A fitted model's guesses for materials that may not exist.

Q: What does ML-r2SCAN+rVV10 give for Au2 Sb3 Ti1 (I4/mmm)?
A: The mean sound speed is 2.0 km/s.

Q: What does ML-DFT-r2SCAN give for B4 Ca1 Cr1 (Pbam)?
A: The mean sound speed is 7.2 km/s.

Q: What does ML-DFT-r2SCAN give for Al1 In12 Mo3 Pd16 (I4/mmm)?
A: The mean sound speed is 2.3 km/s.

Q: What does ML-DFT-r2SCAN give for K1 Lu1 N4 O12 (C2/c)?
A: The mean sound speed is 2.1 km/s.

Task: estimate the ML-DFT-r2SCAN result for Ge1 Ni9 Zr2 (P4/mmm).
Answer: mean sound speed 3.5 km/s

Task: estimate the ML-DFT-r2SCAN result for Mg7Al16Cu9 (C222).
Answer: mean sound speed 3.9 km/s

Task: estimate the ML-DFT-r2SCAN result for Al3 Ni6 Pt17 Ru10 (R3).
Answer: mean sound speed 2.9 km/s

Task: estimate the ML-DFT-r2SCAN result for Hf1 Ti12 W3 (P4/mmm).
Answer: mean sound speed 2.2 km/s

Q: What does ML-DFT-r2SCAN give for AsRhGe (Pnma)?
A: The mean sound speed is 3.4 km/s.

Q: What does ML-r2SCAN+rVV10 give for La2 Sb2 Sr1 (P4/mbm)?
A: The mean sound speed is 2.6 km/s.

Q: What does ML-DFT-r2SCAN give for Al1 Au4 Sb3 Ti1 Zn2 (P4/mmm)?
A: The mean sound speed is 1.7 km/s.

Q: What does ML-DFT-r2SCAN give for Ca2Br3Sn2 (C2/m)?
A: The mean sound speed is 1.8 km/s.

Task: estimate the ML-DFT-r2SCAN result for Bi1 Li7 Pb1 (P-3m1).
Answer: mean sound speed 2.4 km/s

Task: estimate the ML-r2SCAN+rVV10 result for Hf2Cu3Ag3Se8 (P31m).
Answer: mean sound speed 1.7 km/s

Q: What does ML-r2SCAN+rVV10 give for As2 Ge1 O7 (P2$_{1}$)?
A: The mean sound speed is 3.5 km/s.

Task: estimate the ML-r2SCAN+rVV10 result for O5 Pd1 Se2 (C2/c).
Answer: mean sound speed 2.1 km/s